Surrogate-model predictions

surrogate r²SCAN+rVV10 gives P6/mmm TiB2(10-11) on Pnma GaO2H(100) (remark: this method failed a lab check: work of separation) a separation work of 1.07 J/m^2.
surrogate r²SCAN+rVV10 predicts that the chalcopyrite MgGeP2 (100)/tetragonal LuVO4 (110) interface has a separation work of 0.94 J/m^2.